amorphous SnZrInZnOx (Sn:Zr:In:Zn = 34:28:25:13) by ML-r²SCAN+rVV10 (remark: a learned potential made the glass) → material density 6.22 g cm⁻³
amorphous PLaHfOx (P:La:Hf = 54:25:21) by ML-r²SCAN+rVV10 (remark: a learned potential made the glass) → material density 4.72 g cm⁻³
amorphous SnInGaZnOx (Sn:In:Ga:Zn = 33:28:28:11) by ML-r²SCAN+rVV10 (remark: a learned potential made the glass) → material density 6.29 g cm⁻³
amorphous Si29Te37S34 by ML-r²SCAN+rVV10 (remark: a learned potential made the glass) → material density 3.34 g cm⁻³
amorphous silicon strontium aluminum oxide (Sr/(Si+Sr+Al) = 0.14, Al/(Si+Sr+Al) = 0.04) by ML-r²SCAN+rVV10 (remark: a learned potential made the glass) → material density 2.61 g cm⁻³
amorphous Ti84Si11Sr5 oxide by ML-r²SCAN+rVV10 (remark: a learned potential made the glass) → material density 3.76 g cm⁻³
amorphous InGaHfOx (In:Ga:Hf = 64:28:8) by ML-r²SCAN+rVV10 (remark: a learned potential made the glass) → material density 6.72 g cm⁻³
amorphous B58Ga38P4 oxide by ML-r²SCAN+rVV10 (remark: a learned potential made the glass) → material density 3.12 g cm⁻³
amorphous Zn-B-Al-O-N (cation ratio Zn:B:Al = 84:9:7, N/(N+O) = 0.5) by ML-r²SCAN+rVV10 (remark: a learned potential made the glass) → material density 4.96 g cm⁻³
amorphous BiZrLaOx (Bi:Zr:La = 48:43:9) by ML-r²SCAN+rVV10 (remark: a learned potential made the glass) → material density 7.06 g cm⁻³
amorphous tantalum hafnium niobium oxide (Hf/(Ta+Hf+Nb) = 0.12, Nb/(Ta+Hf+Nb) = 0.1) by ML-r²SCAN+rVV10 (remark: a learned potential made the glass) → material density 7.35 g cm⁻³
amorphous Fe39Nb24B28Ga9 by ML-r²SCAN (remark: a learned potential made the glass) → material density 7.50 g cm⁻³
amorphous Al47Li22Sr20La11 oxynitride with 22% N by ML-r²SCAN+rVV10 (remark: a learned potential made the glass) → material density 3.84 g cm⁻³
amorphous As–Se–S (12 at.% As, 49 at.% Se and 39 at.% S) by ML-r²SCAN+rVV10 (remark: a learned potential made the glass) → material density 3.41 g cm⁻³
amorphous P–Te (31 at.% P and 69 at.% Te) by ML-r²SCAN+rVV10 (remark: a learned potential made the glass) → material density 5.06 g cm⁻³
amorphous Al-Sc-Zr-O-N (cation ratio Al:Sc:Zr = 72:17:11, N/(N+O) = 0.38) by ML-r²SCAN+rVV10 (remark: a learned potential made the glass) → material density 3.55 g cm⁻³
amorphous Hf65Si20Zr9Ca6 oxide by ML-r²SCAN+rVV10 (remark: a learned potential made the glass) → material density 7.31 g cm⁻³
amorphous Zn64Ge19Ga17 oxide by ML-r²SCAN+rVV10 (remark: a learned potential made the glass) → material density 5.20 g cm⁻³
amorphous Y85Zr15 by ML-r²SCAN (remark: a learned potential made the glass) → material density 4.81 g cm⁻³
amorphous Ag40Ga37W23 oxide by ML-r²SCAN+rVV10 (remark: a learned potential made the glass) → material density 6.51 g cm⁻³
amorphous niobium aluminum oxide (Al/(Nb+Al) = 0.03) by ML-r²SCAN+rVV10 (remark: a learned potential made the glass) → material density 4.09 g cm⁻³
amorphous Ge26Si8S66 by ML-r²SCAN+rVV10 (remark: a learned potential made the glass) → material density 2.50 g cm⁻³
amorphous SiSrNaOx (Si:Sr:Na = 66:21:13) by ML-r²SCAN+rVV10 (remark: a learned potential made the glass) → material density 2.87 g cm⁻³
amorphous SiBNaOx (Si:B:Na = 59:26:15) by ML-r²SCAN+rVV10 (remark: a learned potential made the glass) → material density 2.18 g cm⁻³